Surrogate-model predictions

surrogate hybrid DFT (HSE06) run on ferroelectric orthorhombic hafnia, pair made of a Si-for-Hf substitution and a Si-for-O substitution finished: binding energy of the complex ((Si(Hf)-Si(O))^{2+} formed from Si(Hf)^{0} + Si(O)^{2+}, isolated defects minus complex) = 3.03 eV
ML-hybrid DFT (HSE06) run on cadmium telluride, pair made of an As-for-Te substitution and a Be-for-Cd substitution finished: binding energy of the complex (Fermi level at the conduction band minimum, isolated defects minus complex) = 0 eV
surrogate hybrid DFT (HSE06) run on aluminum nitride, pair made of a B-for-Al substitution and a Re-for-Al substitution finished: binding energy of the complex ((B(Al)-Re(Al))^{0} formed from B(Al)^{0} + Re(Al)^{0}, isolated defects minus complex) = 0.33 eV
estimated hybrid DFT (HSE06) run on 2H-molybdenum disulphide in P63/mmc, pair made of a Ga-for-Mo substitution and a Sn-for-Mo substitution finished: binding energy of the complex ((Ga(Mo)-Sn(Mo))^{0} formed from Ga(Mo)^{0} + Sn(Mo)^{0}, isolated defects minus complex) = 0.27 eV
estimated hybrid DFT (HSE06) run on indium phosphide, pair made of a B-for-In substitution and N in an interstitial position finished: binding energy of the complex ((B(In)-N(i))^{-} formed from B(In)^{0} + N(i)^{-}, isolated defects minus complex) = 0.69 eV
ML-predicted hybrid DFT (HSE06) run on monoclinic ZrO2 in P21/c, Be on Zr's site next to Nb on Zr's site finished: binding energy of the complex (Fermi level at the host's own trapped hole's level, isolated defects minus complex) = -0.01 eV
ML-predicted hybrid DFT (HSE06) run on quartz (silica) in P3221, pair made of H in an interstitial position and Na in an interstitial position finished: binding energy of the complex ((H(i)-Na(i))^{0} formed from H(i)^{-} + Na(i)^{+}, isolated defects minus complex) = 1.76 eV
surrogate hybrid DFT (HSE06) run on 4H-silicon carbide, pair made of a N-for-C substitution and a Zr-for-C substitution finished: binding energy of the complex (neutral defects, isolated defects minus complex) = 0.48 eV